Values estimated by a neural network.

When Nb₄TiO₁₂ (P1) is calculated with ML-r2SCAN+U, with HSE06's ε∞, the static dielectric constant is 45.7.
When HgInAlTe₄ (Imm2) is calculated with ML-r2SCAN and r2SCAN+rVV10, the static dielectric constant is 13.2.